Estimated by a model fitted to DFT

[estimated HSE06] θ-Al2O3, W on the Al sublattice adjacent to Sn on the Al sublattice (remark: shallow levels aren't counted): +3/+2 level below the conduction band minimum = 4.31 eV
[ML-HSE06] zinc-blende GaAs, complex of F substituting for As and a C interstitial: binding energy (positive if they attract) (F_As(0) + C_i(0) → F_As–C_i(0)) = 2.04 eV